# Approximate values from a learned model (not first-principles results)

1. Na(110) coating on α-cristobalite-structured SiO2(001): ML-r²SCAN+rVV10 (remark: this method failed a lab check) work of adhesion (at most twice the metal's surface energy) 0.6 J/m²
2. La-Ga-Zn compound La2Ga2Zn3 (No. 12): ML-DFT-r2SCAN interband ε2 (3 eV) 13
3. Zr2NiP4Ru7 (Pbam): ML-DFT-r2SCAN unscreened plasma energy of free electrons 2.2 eV
4. lutetium chromium tungsten oxide (Lu3CrW2O12) (No. 88), calculated at 300 K: ML-r²SCAN+U median free path (heat carriers) 24 nm
5. MgSIn2O7 (No. 57): ML-r²SCAN + SOC valence spin splitting coefficient α 0.000 eV Å
6. Cr2O3(SeO3)2 (P21/c): ML-r²SCAN shifted to the HSE06 gap efficiency of an ideal solar cell 0.5 μm thick by direct absorption 18 %
7. Y-Pd-Ag compound YPd2Ag (No. 38): ML-DFT-r2SCAN interband ε2 (1.5 eV) 21
8. VLi15Al4 (P4/mmm): ML-DFT-r2SCAN volume 17 Å³/atom